Surrogate-model predictions

compound & symmetry & case & theory & remark & result \\
\hline
monoclinic ZrO2 & - & Sc on Zr's site next to interstitial N & ML-predicted HSE06 & - & binding energy (positive if they attract) (Sc_Zr(-1) + N_i(+3) → Sc_Zr–N_i(+2)) 1.25 eV \\
GaN & - & F interstitial with charge +1, wurtzite & ML-predicted HSE06 & - & migration barrier 2.29 eV \\
wurtzite ZnO & - & N_O-C_i complex & ML-predicted HSE06 & - & defect-pair binding energy for N_O(0) + C_i(+1) → N_O–C_i(+1) 2.47 eV \\
crystalline InGaZnO4, with Ga and Zn ordered in rows & - & Li_In-Na_In complex & surrogate HSE06 & - & neutral binding energy 1.35 eV \\
monoclinic HfO2 & P21/c & P on Hf's site next to Ta on Hf's site & ML-HSE06 & shallow levels aren't counted & charge transition level (-2/-3) below the conduction band minimum 0.57 eV \\
ZnSe & F-43m & Ge hopping via vacancies, zinc-blende, on Zn's site, paired with a vacancy of Zn, charge 0 & ML-estimated HSE06 & - & kinetic barrier to long-range diffusion 1.87 eV \\
wurtzite AlN & - & nearest-neighbor pair of yttrium at an aluminum site and a Na_Al substitution & surrogate HSE06 & shallow levels aren't counted & E(+2/+1) − E_VBM 0.07 eV \\
C-type Y2O3 & - & N at a site normally held by O directly beside interstitial Li & ML-HSE06 & - & binding energy (positive if they attract) (between neutral defects) 3.49 eV \\
θ-Al2O3 & C2/m & Sn substituting for Al in the first coordination shell of substitutional C on the O site & surrogate HSE06 & - & energy lowering upon pairing, C_O(-1) + Sn_Al(+1) → C_O–Sn_Al(0) 1.81 eV \\
HfZrO4 & Pc & first-neighbour pair formed by the V_Hf defect and Re substituting for Zr, an ordered alloy & ML-predicted HSE06 & - & defect-pair binding energy for Re_Zr(-1) + v_Hf(-4) → Re_Zr–v_Hf(-5) -0.28 eV \\
rutile GeO2 & P42/mnm & single Cr interstitial paired with one As atom in place of a host Ge atom at nearest-neighbour distance & surrogate HSE06 & shallow levels aren't counted & transition level above valence band (0/-1) 3.57 eV \\
bulk hexagonal BN & - & B_i-Mn_i complex & surrogate HSE06 & shallow levels aren't counted & transition level above valence band (+3/+2) 0.52 eV \\
Sc2O3 & - & La_int in the +3 charge state, bixbyite & surrogate HSE06 & - & migration energy 2.27 eV \\
β-Si3N4 & - & Te interstitial with charge -2 & ML-predicted HSE06 & - & energy barrier for diffusion (excluding formation) 0.34 eV \\
α-quartz SiO2 & P3221 & C on O's site next to a vacancy of Si & surrogate HSE06 & shallow levels aren't counted & energy of the -2/-3 transition above the valence band top 6.82 eV \\
zinc-blende GaAs & - & first-neighbour pair formed by the Ca_Ga substitutional defect and substitutional Ca on the Ga site & surrogate HSE06 & - & binding energy (attraction positive) for Ca_Ga(-1) + Ca_Ga(-1) → Ca_Ga–Ca_Ga(-2) -0.4 eV \\
diamond cubic Si & - & S_Si-Ni_i complex & ML-HSE06 & shallow levels aren't counted & thermodynamic +2/+1 level above the valence band 0.39 eV \\
zinc-blende ZnTe & - & interstitial Cr atoms [0] & ML-predicted r2SCAN & - & migration enthalpy 0.63 eV \\
wurtzite BeO & - & Si_Be-V_Be complex & ML-estimated HSE06 & shallow levels aren't counted & 0/-2 charge-state transition energy above the VBM 7.52 eV \\
HfSiO4 & I41/amd & Mn_Hf substitution beside La replacing a Hf atom & ML-estimated HSE06 & shallow levels aren't counted & depth of the +2/+1 level below the CBM 7.06 eV \\
rutile SnO2 & P42/mnm & nearest-neighbor pair of a Ge atom occupying a Sn site and substitutional Be on the Sn sublattice & ML-HSE06 & - & binding energy of the pair in charge state -1 0.26 eV \\
SiC & - & O in interstitial configuration in the +2 charge state, 4H & surrogate r2SCAN & - & migration barrier 2.87 eV \\
cubic GaP & - & Al on Ga's site next to interstitial C & ML-HSE06 & - & complex binding energy for total charge 0 0.37 eV \\
InP & F-43m & Cl(P) diffusing via V(P) in charge state +3, zinc-blende & ML-predicted HSE06 & - & long-range migration barrier 2.3 eV \\
cuprite Cu2O & - & phosphorus at an oxygen site beside a Cl_O substitution & ML-estimated HSE06 & - & binding energy (positive if they attract) (Cl_O(+1) + P_O(0) → Cl_O–P_O(+1)) 0.2 eV \\
C & Fd-3m & Ge occupying one C site and Ti at a site normally held by C on neighbouring sites & estimated HSE06 & - & binding energy with pair and constituents neutral -1.75 eV \\
molybdenite (MoS2) & No. 194 & W-for-Mo substitution neighboring a vanadium interstitial & estimated HSE06 hybrid DFT & - & Eb (energy cost of separating the pair) for W_Mo^{×} + vanadium_i^{••} → (W_Mo–vanadium_i)^{••} 0 eV \\
fluorite CaF2 & - & Te on F moving with a neighbouring V_F in charge state +2 & ML-estimated HSE06 & - & long-range migration barrier 2.21 eV \\
Nb & Im-3m & Lu hopping via vacancies, bcc, on Nb's site, paired with a vacancy of Nb & ML-estimated r2SCAN & - & diffusion barrier 1.16 eV \\
rock-salt MgO & - & Ge_Mg-Na_Mg pair & surrogate HSE06 & shallow levels aren't counted & transition level above valence band (+1/-1) 4.68 eV \\
tetragonal SrTiO3 & I4/mcm & Fe on Ti's site next to Zn on Ti's site & ML-estimated HSE06 & - & binding energy for Fe_Ti(+1) + Zn_Ti(-1) → Fe_Ti–Zn_Ti(0) 0.31 eV \\
bixbyite In2O3 & - & Mo substituting for In as a nearest neighbour of interstitial Cr & surrogate HSE06 & shallow levels aren't counted & transition level below conduction band (+6/+5) 1.99 eV \\